Estimates, from a fitted model

# ML-estimated bandgap [eV]; ML-estimated average atomic volume [Å³]
Ba<sub>2</sub>CaCu<sub>2</sub>(BiO<sub>4</sub>)<sub>2</sub> | 1.7 15.36
Sm0.3Dy2.7ReO7 | 1.1 13.12
Zn<sub>2</sub>CdP<sub>2</sub> | 1.1 18.86
Ti<sub>0.1</sub>C<sub>0.9</sub>O<sub>2</sub> | 4.0 13.28
K0.088Rb0.022H0.15MnO2.05 | 1.3 11.15
SnSmCuS<sub>3</sub> | 1.6 21.6
I-42m Cd<sub>2</sub>InAgSe<sub>4</sub> | 1.1 27.6
Cs3PrSeCl4 | 4.0 37.0
Ga<sub>1.5</sub>Sb<sub>0.5</sub>Se<sub>0.15</sub> | 0.70 23.2
ZnHg<sub>3</sub>Se<sub>2</sub>Br<sub>4</sub> | 2.2 29.5
CsInBr<sub>4</sub> | 3.9 38.6
CuZrN<sub>2</sub> | 1.4 11.96
Rb<sub>4</sub>Ag<sub>9</sub>(BiS<sub>3</sub>)<sub>4</sub> | 1.4 25.0
MgCuS<sub>2</sub> | 1.5 19.04
K0.28Na0.72MgF3 | 10.6 11.93
Cs<sub>0.3</sub>K<sub>0.7</sub>PrP<sub>4</sub>O<sub>12</sub> | 7.2 13.93
BaSnK6O6 | 3.3 19.86
K<sub>0.85</sub>Rb<sub>0.15</sub>LiSe | 3.2 24.9
La<sub>2</sub>NiSeO<sub>6</sub> | 3.2 13.11
BBrN<sub>2</sub> | 3.5 18.01
RbKNd<sub>2</sub>Mo<sub>4</sub>O<sub>16</sub> | 3.8 15.09
K<sub>0.6</sub>Cs<sub>0.4</sub>GeInS<sub>3</sub> | 2.6 27.9
Li<sub>2</sub>ZnSnSe<sub>3.96</sub>O<sub>0.04</sub> | 1.9 24.3
YCr<sub>2</sub>H<sub>2</sub>CCl<sub>3</sub> | 1.5 15.90
Cs0.99Rb0.01SmGeSe4 | 2.3 31.3
Sc<sub>2</sub>ZnTe<sub>4</sub> | 0.59 29.0
K2InAgP2 | 1.3 27.2
CsY(TeO<sub>3</sub>)<sub>2</sub> | 3.6 18.83
Rb<sub>0.25</sub>Cs<sub>0.75</sub>SmCdSe<sub>3</sub> | 2.4 31.5
C<sub>4</sub>F<sub>6</sub>HgN<sub>8</sub>S<sub>2</sub> | 3.3 14.48
Hf<sub>0.75</sub>Zr<sub>0.25</sub>O<sub>2</sub> | 5.3 11.49
KTi0.6V0.4H2S2O9 | 2.7 12.36